Values estimated by a neural network for real and hypothetical materials:

Q: What does ML-r2SCAN give for amorphous Zr73Au27 oxide (remark: a learned potential made the glass)?
A: The static relative permittivity εr is 22.5.